Source of all values: a machine-learned model estimating the named method's output, not calculations or measurements. Some random noise has been added.

The estimated r2SCAN+rVV10 data give the relaxed separation energy per unit area for NiAl(110)/ZrSi(111) (FeB structure) with Zr at 10.0 atoms per nm² between film and substrate (remark: this method has passed no lab check, and failed one on pairs that react) as about 3.35 J/m².
Within the estimated r2SCAN approximation, the relaxed work of separation (cost per unit area of detaching the film, with the impurity on the more favourable face) for a film of TiN(001) on rock salt-type TaN(001) with a sheet density of 3.9e14 S atoms per cm² at the interface (remark: not checked against measurements) takes the value about 0.41 J/m².
In estimated r2SCAN+rVV10, the relaxed film-substrate work of separation associated with Pb(111) on ZrO2(-111) (baddeleyite structure) with Cl at 6.8 atoms per nm² trapped beneath the film (remark: this method failed a lab check: a work of adhesion's change between two substrates) is about 0.9 J/m².
For the work of separation after relaxation for FeB-type HfSi(111) coated with TiN(001), with Cl at a coverage of 0.50 ML at the boundary (remark: this method has passed no lab check, and failed one on pairs that react), the estimated r2SCAN+rVV10 value is about 1.1 J/m².
The estimated r2SCAN+rVV10 value of the film-substrate work of separation (including relaxation, with the impurity remaining on the surface where it is more stable) for the Ir(111)-on-RuO2(110) (rutile structure) interface carrying B at a coverage of 0.58 ML (remark: this method has passed no lab check, and failed one on pairs that react) is 3.7 J/m2.
In this work, the film-substrate work of separation (including relaxation, with the impurity remaining on the surface where it is more stable) for an overlayer of Cu(001) on polar orthorhombic hafnia-type HfO2(110) with 0.58 ML of F at the buried interface (remark: not checked against measurements) at the estimated r2SCAN level is 1.3 J/m2.
The estimated r2SCAN value of the relaxed separation work for Pt(111)/andalusite-type Al2SiO5(101) with S impurities at 1.3e15 cm⁻² between film and substrate (remark: not checked against measurements) is 0.0 J/m².
As for a film of Bi(0001) on rhombohedral oxyfluoride-type YOF(0001) with F at a dose of 1.2e15 cm^-2 at the interface (remark: not checked against measurements), the relaxed work of separation (cost per unit area of detaching the film, with the impurity on the more favourable face) with estimated r2SCAN comes out at 0.2 J/m².
For reference, the estimated r2SCAN+rVV10 work of separation (relaxed separated slabs minus the joined interface, per unit area, with the impurity on its preferred side) for the Au(111)/α-MoB-type MoB(112) interface with a sheet density of 3.5e14 B atoms per cm² (remark: this method has passed no lab check, and failed one on pairs that react) is 2.7 J/m².
Estimated r2SCAN+rVV10 predicts the relaxed work of adhesion for the Pt(001)/wolframite-type InTaO4(010) interface with N at a dose of 2.0e14 cm^-2 (remark: this method failed a lab check: a work of adhesion's change between two substrates) to be 1.04 J/m².
For Ag(001) deposited over F at 10.7 atoms per nm² on rock salt-type TiC(001) (remark: not checked against measurements), we find the estimated r2SCAN separation energy per unit area (after relaxation, impurity kept on the side that minimizes the energy) to be 1.00 J/m².
The estimated r2SCAN+rVV10 functional places the relaxed work of separation for the interface between In(101) and C-ended ζ-Fe2N-type W2C(110) containing a sheet density of 1.4e15 N atoms per cm² (remark: this method has passed no lab check, and failed one on pairs that react) at about 1.11 J/m2.
Property: relaxed separation work (lower of the values for leaving the impurity on the film or on the substrate); system: a film of Pd(001) on CdF2(111) (fluorite structure) with 12.8 atoms/nm² of S at the interface (remark: not checked against measurements); estimated r2SCAN value: 0.19 J/m2.
Result for an interface holding 0.20 ML of H between TiN(001) and TiO2(100) (rutile structure) (remark: this method failed a lab check: a work of adhesion's change between two substrates), estimated r2SCAN+rVV10 level, separation energy per unit area (after relaxation, impurity kept on the side that minimizes the energy): 1.0 J/m2.
